Properties predicted by machine learning for real and hypothetical materials

1. YGe3N3 in P21/c, monoclinic: ML-r2SCAN, quasi-harmonic to first order average linear CTE at 300 K (r2SCAN) 7.0 ppm/°C